Estimates from a network trained on simulations for real and hypothetical materials (not calculations):

| compound | method | remark | electron barrier [eV] |
|---|---|---|---|
| Ti2N deposited on GaN(000-1) | ML-r²SCAN with HSE06 band edges | this method failed a lab check | 0.8 |